{"formula": "monolayer MoSSe (S side down) contacted by Pb(100)", "xc": "ML-r2SCAN+rVV10 with HSE06 band edges", "remark": "this method failed a lab check", "n-type Schottky barrier height [eV]": 0.27}
{"formula": "amorphous N72Al16C12 oxide", "xc": "ML-r2SCAN+rVV10", "remark": "a learned potential made the glass", "formation energy [eV/atom]": -1.46}
{"formula": "Sb3AsS6", "sg": "Pmc21, orthorhombic", "case": "molybdenum substitutional on arsenic", "xc": "an ML model of the study of a defect (r2SCAN+rVV10, against HSE06's band edges)", "remark": "further charges may be stable", "defect formation enthalpy at mid-gap EF under the growth conditions most favourable to the defect [eV]": 0.91}
{"formula": "non-crystalline hafnium indium gallium oxide (Hf0.39In0.39Ga0.22O1.695)", "xc": "ML-r2SCAN+rVV10", "remark": "a learned potential made the glass", "elastic modulus (E) [GPa]": 121}
{"formula": "Sr2Mg4SiAgP5", "sg": "Pc, monoclinic", "xc": "ML-DFT-r2SCAN", "remark": "without LO-TO splitting", "highest-frequency Γ mode without LO–TO splitting [1/cm]": 431}
{"formula": "(01-14)-oriented K7Au4Ca3 surface", "sg": "P3m1, trigonal", "xc": "an ML model of the study of adsorption in HSE06 (starting from r2SCAN's structures)", "HSE06 adsorption energy of OH [eV]": -1.75}
{"formula": "Na contact on BP(110)", "xc": "ML-DFT-r2SCAN", "interface energy E_int [J/m2]": 0.85}
{"formula": "Ta3S4", "sg": "P63/m", "case": "(10-10) surface", "xc": "ML-RPBE", "energy of hydrogen adsorption with the revised Perdew–Burke–Ernzerhof (RPBE) functional [eV]": -1.12}
{"formula": "Mn2SiC", "sg": "R-3m, rhombohedral", "xc": "ML-DFT-r2SCAN", "mean linear CTE at room temperature [10⁻⁶/K]": 9.5}
{"formula": "Pd", "sg": "Fm-3m", "case": "dilute Ti solute", "xc": "ML-DFT-r2SCAN", "enthalpy of solution from the pure element [eV]": -3.23}
{"formula": "MgAlON", "sg": "R3m", "xc": "ML-r2SCAN+rVV10", "remark": "without LO-TO splitting", "highest-frequency Γ mode without LO–TO splitting [1/cm]": 738}
{"formula": "F-43m ZnS(111)A on P-4m2 InGaP2(112) [zincblende (110)]", "xc": "ML-r2SCAN+rVV10", "remark": "this method failed a lab check", "work of separation [J/m2]": 1.04}
{"formula": "Pt6Pd9Ni7Ga2Zr2", "sg": "Cmmm, orthorhombic", "xc": "ML-DFT-r2SCAN", "estimated band-gap energy [eV]": 0.00}
{"formula": "ScGa contact on In2AsP(001)", "xc": "ML-DFT-r2SCAN", "interface energy E_int [J/m2]": -0.74}
{"formula": "junction between In0.0625Al0.5625Ga0.375As and In0.5Al0.5As0.1875P0.8125 on a (110) AlAs0.4375P0.5625 substrate", "xc": "ML-HSE06 with spin–orbit coupling", "remark": "this method failed a lab check", "valence band discontinuity ΔEv (positive if higher in In0.0625Al0.5625Ga0.375As) [eV]": 0.35}
{"formula": "MgWO4(010) on ZnSiO3(110)", "xc": "ML-r2SCAN+rVV10 with HSE06 band edges", "valence band discontinuity ΔEv (positive if higher in MgWO4) [eV]": 0.34}